These calculated values have been blurred a little, so none is exact

Task: estimate the approximate HSE result for the Bi-Bi pair (Bi_Ge–Bi_Ge) in diamond-cubic Ge in Fd-3m, cubic.
Answer: binding energy (positive if they attract) (between neutral defects) 0.18 eV

Q: What does approximate HSE give for the F-F pair (F_O–F_O) in alpha-quartz GeO2 in P3_121, trigonal?
A: The binding energy (positive if they attract) (F_O(-1) + F_O(+1) → F_O–F_O(0)) is 1.35 eV.

Q: What does approximate HSE give for the vacancy-O pair (V_F–O_F) in cubic CaF2?
A: The binding energy (positive if they attract) (O_F(-1) + v_F(0) → O_F–v_F(-1)) is 0.18 eV.

Task: estimate the approximate HSE result for the Sn-Si pair (Sn_In–Si_In) in CuAu-I ordered In0.5Ga0.5As (chemically ordered alloy).
Answer: binding energy (positive if they attract) (Fermi level at the valence band's top) -0.3 eV

Q: What does approximate HSE give for C on Si's site next to a vacancy of Si in β-Si3N4 in P63/m (remark: the host may rearrange around C_Si–v_Si(-1); C_Si–v_Si can rearrange into a lower defect; v_Si can rearrange into a lower defect)?
A: The binding energy (positive if they attract) (C_Si(0) + v_Si(-1) → C_Si–v_Si(-1)) is 2.23 eV.

Q: What does approximate HSE give for P on C's site next to P on Si's site in 4H-SiC in P63mc?
A: The binding energy (positive if they attract) (P_C(+1) + P_Si(+1) → P_C–P_Si(+2)) is -0.6 eV.

Task: estimate the approximate HSE result for Hf on La's site next to a vacancy of La in hexagonal La2O3 in P-3m1 (remark: a level of Hf_La(0) may be missing).
Answer: binding energy (positive if they attract) (Hf_La(0) + v_La(-3) → Hf_La–v_La(-3)) 0 eV

Q: What does approximate HSE give for the Li-N pair (Li_i–N_O) in α-quartz SiO2?
A: The binding energy (positive if they attract) (N_O(0) + Li_i(+1) → N_O–Li_i(+1)) is -0.3 eV.

Q: What does approximate HSE give for the Sc-Sc pair (Sc_Zr–Sc_Zr) in monoclinic ZrO2 in P2_1/c, monoclinic (remark: the host may rearrange around Sc_Zr(+1))?
A: The binding energy (positive if they attract) (Fermi level at the host's own trapped hole's level) is 1.12 eV.

Q: What does approximate HSE give for the Y-C pair (Y_Al–C_N) in wurtzite AlN in P6_3mc, hexagonal?
A: The binding energy (positive if they attract) (between neutral defects) is 0.29 eV.

Q: What does approximate HSE give for the vacancy-Mg pair (V_B–Mg_B) in h-BN (remark: Mg_B–v_B(-1) has rearranged away from the named sites; Mg_B–v_B can rearrange into a lower defect; v_B can rearrange into a lower defect)?
A: The binding energy (positive if they attract) (Mg_B(0) + v_B(-1) → Mg_B–v_B(-1)) is 3.16 eV.

Task: estimate the approximate HSE result for the Ta-Al pair (Ta_Hf–Al_Hf) in HfO2 in Pca2_1, orthorhombic.
Answer: binding energy (positive if they attract) (Al_Hf(-1) + Ta_Hf(0) → Al_Hf–Ta_Hf(-1)) 0.16 eV

Task: estimate the approximate HSE result for the Ta-Sc pair (Ta_Hf–Sc_Hf) in ordered Hf0.5Zr0.5O2 in Pc, monoclinic (chemically ordered alloy).
Answer: binding energy (positive if they attract) (Fermi level at mid-gap) 0.6 eV

Task: estimate the approximate HSE result for the In-Ga pair (In_Si–Ga_Si) in diamond cubic Si in Fd-3m, cubic.
Answer: binding energy (positive if they attract) (Ga_Si(-1) + In_Si(0) + h⁺ → Ga_Si–In_Si(0)) 0.83 eV

Q: What does approximate HSE give for the Si-Se pair (Si_As–Se_As) in zinc-blende GaAs in F-43m, cubic?
A: The binding energy (positive if they attract) (between neutral defects) is 1.64 eV.

Q: What does approximate HSE give for the vacancy-P pair (V_Zr–P_Si) in ZrSiO4 in I4_1/amd, tetragonal (remark: the host may rearrange around P_Si–v_Zr(+1); P_Si–v_Zr can rearrange into a lower defect; the host may rearrange around v_Zr(0))?
A: The binding energy (positive if they attract) (P_Si(+1) + v_Zr(0) → P_Si–v_Zr(+1)) is 0.24 eV.

Task: estimate the approximate HSE result for Zn on Sn's site next to a vacancy of O in rutile SnO2 in P42/mnm (remark: the host may rearrange around Zn_Sn(+2)).
Answer: binding energy (positive if they attract) (Fermi level at the valence band's top) 0.87 eV

Q: What does approximate HSE give for the Te-Ga pair (Te_Sb–Ga_Sb) in zinc-blende GaSb (remark: Ga_Sb(0) may not be converged)?
A: The binding energy (positive if they attract) (between neutral defects) is 0.51 eV.

Task: estimate the approximate HSE result for a vacancy of Zn next to a vacancy of Zn in zinc-blende ZnS in F-43m (remark: v_Zn–v_Zn can rearrange into a lower defect).
Answer: binding energy (positive if they attract) (v_Zn(-2) + v_Zn(0) → v_Zn–v_Zn(-2)) 0.65 eV

Task: estimate the approximate HSE result for the C-As pair (C_i–As_C) in C in Fd-3m, cubic.
Answer: binding energy (positive if they attract) (As_C(+1) + C_i(+1) → As_C–C_i(+2)) 0.43 eV

Task: estimate the approximate HSE result for the vacancy-Ti pair (V_In–Ti_In) in cubic In2O3 (remark: the host may rearrange around Ti_In–v_In(+1)).
Answer: binding energy (positive if they attract) (Ti_In(+1) + v_In(0) → Ti_In–v_In(+1)) 0.55 eV

Task: estimate the approximate HSE result for an oxygen–gallium divacancy (V_O–V_Ga) in InGaZnO4 in P2/m, monoclinic (chemically ordered alloy) (remark: the host may rearrange around v_Ga(0); v_Ga can rearrange into a lower defect).
Answer: binding energy (positive if they attract) (between neutral defects) 4.32 eV

Task: estimate the approximate HSE result for the vacancy-Hf pair (V_Y–Hf_Y) in cubic Y2O3 in Ia-3, cubic.
Answer: binding energy (positive if they attract) (Hf_Y(+1) + v_Y(-3) → Hf_Y–v_Y(-2)) 1.27 eV

Task: estimate the approximate HSE result for the Zr-Sn pair (Zr_Ga–Sn_Ga) in β-Ga2O3 in C2/m, monoclinic.
Answer: binding energy (positive if they attract) (Fermi level at the conduction band's bottom) -0.62 eV